{"compound": "AlIn2Li3Te6", "space_group": "I-42d", "method": "ML-r²SCAN+rVV10 and r²SCAN", "stabilisation energy of the hole polaron [meV]": 24.9}
{"compound": "ordered Mg0.2Zn0.8S", "space_group": "I-4m2", "method": "ML-r²SCAN+rVV10 and r²SCAN", "stabilisation energy of the hole polaron [meV]": 55}